Estimated by a model fitted to DFT

With surrogate HSE06, we obtain for a complex of a Mo_Si substitution and a Cu_i interstitial in silicon (remark: shallow levels aren't counted) a transition level above valence band (+2/+1) of 0.27 eV.
Calculations on a complex of a single As atom replacing O and the Sn-on-Zr substitution at nearest-neighbour separation in monoclinic ZrO2 (P21/c) with ML-estimated HSE06 (remark: shallow levels aren't counted) yield a transition level above valence band (+1/-1) of 2.4 eV.
With ML-predicted HSE06, we obtain for Fe on Mg's site next to Sc on Mg's site in MgO (Fm-3m) (remark: shallow levels aren't counted) a transition level above valence band (+3/+2) of 0.08 eV.
Calculations on a Nb_Al substitution next to an O atom occupying a N site in w-AlN with ML-predicted HSE06 (remark: shallow levels aren't counted) yield a transition level above valence band (+3/+2) of 2.08 eV.